ScZnSn (space group No. 189); ML-r²SCAN; crystallographic density Dx: 6.21 g/cc
SrGaIn3 (space group P-1); ML-r²SCAN; crystallographic density Dx: 6.14 g/cc
La2Rh4PdSn3 (space group No. 115); ML-r²SCAN; crystallographic density Dx: 9.06 g/cc
BaMnNbP4O14 (space group No. 15); ML-r2SCAN+U; crystallographic density Dx: 3.57 g/cc
Ca8Ge15MoO40 (space group No. 6); ML-r²SCAN; crystallographic density Dx: 5.16 g/cc
La3O3P (space group No. 148); ML-r²SCAN; crystallographic density Dx: 5.60 g/cc
Zr21Mn4Ru8Rh3 (space group No. 119); ML-r²SCAN; crystallographic density Dx: 8.02 g/cc
Pd2GdTa2 (space group No. 139); ML-r²SCAN; crystallographic density Dx: 12.7 g/cc
In4O (space group No. 64); ML-r²SCAN; crystallographic density Dx: 6.72 g/cc
Y2Mg2V (space group No. 139); ML-r²SCAN; crystallographic density Dx: 3.60 g/cc
Bi3BO6 (space group Cmc21); ML-HSE; crystallographic density Dx: 8.56 g/cc
VAsSe3 (space group Pnma); ML-r2SCAN+rVV10; crystallographic density Dx: 5.45 g/cc